Machine-learning estimates, not calculations

Task: estimate the ML-HSE06 result for Na at a site normally held by Zn in the first coordination shell of the P_O substitutional defect in wurtzite ZnO (remark: shallow levels aren't counted).
Answer: ε(-1/-2) above the valence band maximum 2.49 eV

Task: estimate the ML-HSE06 result for the Ga_Si-V_N complex in orthorhombic Si2N2O (remark: shallow levels aren't counted).
Answer: ε(+2/0) − E_V 0.89 eV

Q: What does ML-predicted HSE06 give for interstitial Mg in charge state +2 in ZrO2 (tetragonal)?
A: The migration barrier is 1.5 eV.

Q: What does ML-predicted HSE06 give for Zr in place of one Hf atom beside a Na atom occupying a Hf site in monoclinic HfO2?
A: The binding energy for all-neutral constituents is 0 eV.

Task: estimate the ML-HSE06 result for the C_i defect and Fe at a site normally held by Hf side by side in HfZrO4 (Pc) (an ordered alloy) (remark: shallow levels aren't counted).
Answer: transition level above valence band (-1/-2) 3.63 eV

Q: What does surrogate HSE06 give for a single Ge atom replacing C and substitutional I on the C site side by side in 4H-SiC?
A: The charge-conserving binding energy for Ge_C(0) + I_C(+3) → Ge_C–I_C(+3) is -0.07 eV.

Task: estimate the ML-predicted HSE06 result for Mn occupying one In site with interstitial O as its nearest neighbour in cubic In2O3 (remark: shallow levels aren't counted).
Answer: +1/0 level below the conduction band minimum 1.21 eV

Task: estimate the ML-HSE06 result for tin replacing a gallium atom paired with an iron atom at an interstitial site in β-Ga2O3 (C2/m).
Answer: complex binding energy for total charge +3 -0.87 eV

Task: estimate the ML-estimated HSE06 result for a complex of an extra, interstitial Co atom and a Cu interstitial in zinc-blende SiGe (an ordered alloy).
Answer: binding energy (positive if they attract) (Co_i(+1) + Cu_i(+1) → Co_i–Cu_i(+2)) -0.05 eV

Q: What does surrogate HSE06 give for the Ga_B-H_i complex in c-BN (remark: shallow levels aren't counted)?
A: The thermodynamic +1/-1 level above the valence band is 3.86 eV.

Q: What does surrogate HSE06 give for the Sr-on-Be substitution directly beside substitutional Zr on the Be site in wurtzite BeO?
A: The pair binding energy (Sr_Be(-2) + Zr_Be(-2) → Sr_Be–Zr_Be(-4)) is 0.72 eV.

Q: What does estimated HSE06 give for Fe substituting for Al in the first coordination shell of the Fe_Al substitutional defect in alpha-Al2O3 (R-3c)?
A: The binding energy (positive if they attract) (Fermi level at the conduction band's bottom) is -0.81 eV.

Q: What does ML-estimated HSE06 give for interstitial H next to an extra, interstitial Li atom in wurtzite GaN (P63mc)?
A: The energy lowering upon pairing, H_i(-1) + Li_i(+1) → H_i–Li_i(0) is 1.02 eV.

Q: What does ML-predicted HSE06 give for a nearest-neighbor pair of a Cl_i interstitial and Fe in place of one Ti atom in anatase TiO2 (remark: shallow levels aren't counted)?
A: The transition level above valence band (-2/-3) is 3.53 eV.

Task: estimate the ML-predicted HSE06 result for the Sn_Hf-Y_Hf pair in HfSiO4 (I41/amd).
Answer: Fermi-level-dependent binding energy at mid-gap 0.02 eV

Task: estimate the ML-predicted HSE06 result for Mg on the Si site next to interstitial Na in alpha-quartz SiO2 (P3221).
Answer: pair binding energy at total charge 0 1.67 eV

Task: estimate the estimated HSE06 result for the Sr-on-Ge substitution as a nearest neighbour of the Co_i defect in rutile GeO2 (P42/mnm).
Answer: energy lowering upon pairing, Sr_Ge(-2) + Co_i(+1) → Sr_Ge–Co_i(-1) 1.18 eV

Q: What does surrogate HSE06 give for a complex of a substitutional Zn atom and the vanadium interstitial in elemental silicon (remark: shallow levels aren't counted)?
A: The transition level above valence band (+1/0) is 0.44 eV.

Q: What does ML-estimated r2SCAN give for interstitial Re in charge state +1 in GaP (zinc-blende)?
A: The hopping barrier for long-range diffusion is 1.13 eV.

Task: estimate the surrogate HSE06 result for one Zn atom in place of a host Si atom paired with one Cd atom in place of a host Zr atom at nearest-neighbour distance in ZrSiO4 (I41/amd).
Answer: complex binding energy with E_F at the valence band's top 0.38 eV

Q: What does surrogate HSE06 give for the Nb_Ga-Li_i complex in zinc-blende GaAs (remark: shallow levels aren't counted)?
A: The transition level above valence band (+2/+1) is 0.32 eV.

Task: estimate the surrogate HSE06 result for a nearest-neighbor pair of hydrogen in place of one carbon atom and beryllium on the carbon site in C (Fd-3m).
Answer: defect-pair binding energy for Be_C(+1) + H_C(-1) + h⁺ → Be_C–H_C(+1) 4.31 eV

Q: What does ML-predicted r2SCAN give for interstitial Br atoms in charge state -1 in CdTe (F-43m) (zinc-blende)?
A: The diffusion barrier is 0.81 eV.

Task: estimate the ML-predicted HSE06 result for Ti on Sc's site next to interstitial F in cubic Sc2O3.
Answer: association energy for Ti_Sc(0) + F_i(-1) → Ti_Sc–F_i(-1) 0.2 eV